{"formula": "BaBe3ZnHg3Se8", "sg": "R3m, rhombohedral", "xc": "ML-r2SCAN+rVV10", "E_form [eV/atom]": -0.77}
{"formula": "LiSbTe2", "sg": "R-3m, rhombohedral", "xc": "ML-r2SCAN+D4", "E_form [eV/atom]": -0.50}
{"formula": "cubic Co2NbSn", "xc": "ML-r²SCAN", "E_form [eV/atom]": -0.12}
{"formula": "PdBi3", "sg": "Pnma, orthorhombic", "xc": "ML-rev-vdW-DF2", "E_form [eV/atom]": -0.11}
{"formula": "Mg3TiZn2SnRh", "sg": "P4/mmm, tetragonal", "xc": "ML-r²SCAN", "E_form [eV/atom]": -0.30}
{"formula": "SrZrAs2", "sg": "R-3m, rhombohedral", "xc": "ML-r²SCAN", "E_form [eV/atom]": -1.38}
{"formula": "MgSe", "sg": "Pm-3n, cubic", "xc": "ML-r2SCAN+rVV10", "E_form [eV/atom]": -1.25}
{"formula": "K6LaIrNb6O21", "sg": "R-3", "xc": "ML-r2SCANh", "E_form [eV/atom]": -2.69}
{"formula": "FeAs4", "sg": "C222_1, orthorhombic", "xc": "ML-r²SCAN", "E_form [eV/atom]": -0.05}
{"formula": "Cs2Na3SrCdBi3", "sg": "P-1, triclinic", "xc": "ML-r2SCAN+rVV10", "E_form [eV/atom]": -0.61}
{"formula": "RbK2GaSb2", "sg": "Ibam, orthorhombic", "xc": "ML-r2SCAN+rVV10", "E_form [eV/atom]": -0.54}
{"formula": "Nb2S5", "sg": "C2/m, monoclinic", "xc": "ML-r²SCAN", "E_form [eV/atom]": -1.02}
{"formula": "Sc2PtCu", "sg": "P4/mmm, tetragonal", "xc": "ML-r²SCAN", "E_form [eV/atom]": -0.81}
{"formula": "Mg2Zn5Cd3Te10", "sg": "P-43m, cubic", "xc": "ML-r2SCAN+rVV10", "E_form [eV/atom]": -0.62}
{"formula": "Y6PtAg5", "sg": "Cmmm", "xc": "ML-r²SCAN", "E_form [eV/atom]": -0.48}
{"formula": "NaAuSe2", "sg": "P2_1/c, monoclinic", "xc": "ML-r2SCAN+rVV10", "E_form [eV/atom]": -0.55}
{"formula": "SrMg9Al3", "sg": "C2/m, monoclinic", "xc": "ML-r²SCAN", "E_form [eV/atom]": -0.05}
{"formula": "YFe2Cu3", "sg": "Cmmm, orthorhombic", "xc": "ML-r²SCAN", "E_form [eV/atom]": -0.03}
{"formula": "Mg3FeInN4", "sg": "Pna21", "xc": "ML-HSE", "E_form [eV/atom]": -0.46}
{"formula": "C12H12DyLiO12", "sg": "C222_1, orthorhombic", "xc": "ML-r2SCAN+rVV10", "E_form [eV/atom]": -1.00}
{"formula": "LuMgSc2S4", "sg": "Imma, orthorhombic", "xc": "ML-r²SCAN", "E_form [eV/atom]": -1.99}
{"formula": "CrErSi4", "sg": "F222, orthorhombic", "xc": "ML-r²SCAN", "E_form [eV/atom]": -0.33}
{"formula": "TaGa10NiIr4Pt4", "sg": "Cmmm, orthorhombic", "xc": "ML-r²SCAN", "E_form [eV/atom]": -0.50}
{"formula": "Sr2HgSb2", "sg": "Cmc21", "xc": "ML-r2SCAN+rVV10", "E_form [eV/atom]": -0.97}